* Mo5CS4 in I4/m: ML-r2SCAN modulus of hydrostatic compression 118 GPa
* tetragonal NbNi₄Zn₅ in P4/mmm, no. 123: ML-r2SCAN modulus of hydrostatic compression 165 GPa
* orthorhombic Y₂Pd₂Cu in Immm, no. 71: ML-r2SCAN modulus of hydrostatic compression 100 GPa
* orthorhombic Hf₃NiSe₂Sn₂Al in Amm2, no. 38: ML-r2SCAN modulus of hydrostatic compression 104 GPa
* hexagonal Dy₂MgAgIr₂Rh₄ in P6̄, no. 174: ML-r2SCAN modulus of hydrostatic compression 167 GPa
* triclinic C₆H₈SbClN₂ in P1̄, no. 2: ML-r2SCAN+rVV10 modulus of hydrostatic compression 12 GPa
* rhombohedral MgAg₃In₃ in R3̄, no. 148: ML-r2SCAN modulus of hydrostatic compression 65 GPa
* tetragonal V₂Zn₅Ga₆Ni₂Ir₄ in I4/mmm, no. 139: ML-r2SCAN modulus of hydrostatic compression 166 GPa
* orthorhombic VPtGe₂ in Pmn2₁, no. 31: ML-r2SCAN modulus of hydrostatic compression 136 GPa
* hexagonal iron monocarbide in P6̄m2, no. 187: ML-r2SCAN modulus of hydrostatic compression 262 GPa
* rhombohedral Zr₂CO in R3̄m, no. 166: ML-r2SCAN modulus of hydrostatic compression 213 GPa
* tetragonal AuZr₆Fe₄ in P4/mmm, no. 123: ML-r2SCAN modulus of hydrostatic compression 114 GPa
* orthorhombic Ga₄B₂Mo₃Pt₃ in Amm2, no. 38: ML-r2SCAN modulus of hydrostatic compression 206 GPa
* La2GeS in P4/mmm: ML-r2SCAN+rVV10 modulus of hydrostatic compression 70 GPa
* orthorhombic CsCdPdF₆ in Imma, no. 74: ML-r2SCAN modulus of hydrostatic compression 44 GPa
* monoclinic MnRhPdIn in P2₁/m, no. 11: ML-r2SCAN modulus of hydrostatic compression 154 GPa
* orthorhombic Hf₃Os₄Sn₂Si₂ in Immm, no. 71: ML-r2SCAN modulus of hydrostatic compression 202 GPa
* triclinic Rb₂U₃O₈(TeO₃)₂ in P1̄, no. 2: ML-r2SCAN modulus of hydrostatic compression 24 GPa
* hexagonal Y₄GaC₂P in P6̄m2, no. 187: ML-r2SCAN modulus of hydrostatic compression 86 GPa
* tetragonal Nb₂Co₂In in P4/mbm, no. 127: ML-r2SCAN modulus of hydrostatic compression 169 GPa
* cubic LiCo₃Ga₄ in Im3̄m, no. 229: ML-r2SCAN+rVV10 modulus of hydrostatic compression 135 GPa
* Cu2SrLaTe4 in P2/m: ML-r2SCAN+rVV10 modulus of hydrostatic compression 41 GPa
* tetragonal ordered Ba₁.₅Ca₀.₅Zn in P4mm, no. 99: ML-r2SCAN modulus of hydrostatic compression 16 GPa
* rhombohedral CuNiPt₃ in R3̄m, no. 166: ML-r2SCAN modulus of hydrostatic compression 226 GPa